Estimates for ideal, clean interfaces

Crystal  Method  Remark  Interface separation energy [J/m²]
MgPd(110) [Pm3̄m] grown on CaAgAs(101̄0) [P6̄2m]  estimated r²SCAN+rVV10  this method failed a lab check: work of separation  1.87